Estimates, from a fitted model

# ML-estimated lattice component of the thermal conductivity [W/(m K)]; ML-estimated Debye temperature θ_D [kelvins]; ML-estimated enthalpy of formation [eV/atom]
Ti2Sc2SeS7Pb = 1.29 290 -1.5
YbBiSbRh2 = 2.22 190 -0.71
Nb0.85Co0.9V0.1Sb [F-43m] = 4.33 350 -0.35
PtAgAs6 = 2.27 260 -0.18
BeAg2S2 = 0.91 230 -0.48
GeBi3Te7F = 0.57 160 -0.35
In2WSe5 = 1.80 170 -0.53
Ba5Al2Sb6 = 0.79 190 -1.0
ScGaPb = 3.82 250 -0.47
NaGdTe2 = 1.49 190 -1.5
In4SnSe7 = 0.93 180 -0.58
ErP2 = 4.49 360 -1.2
Ca5Al2Hg6 = 1.23 200 -0.52
Eu3CrHg6Sb8 = 0.56 150 -0.41
Pt0.99Ir0.01In2 = 4.28 210 -0.51
Rb2In2As3 = 1.23 180 -0.49
PtGa3 = 1.52 280 -0.47
Ge0.86Sn0.15Te = 1.33 200 -0.23
Cr2TiSe4 = 2.61 280 -0.9
Pt0.97Rh0.03As2 = 17.2 370 -0.60
Cs4Y3S14 = 1.85 220 -1.4
Sc4SnS3 = 10.2 410 -1.8
SnBi4O7 = 1.21 260 -1.3
Zr2Cu4As3 = 2.83 310 -0.60